Machine-learning estimates, not calculations

Within estimated HSE, the (Nb_Hf + Ti_Hf) complex in baddeleyite-type HfO2 is found to have a binding energy (positive if they attract) (between neutral defects) of 0.35 eV.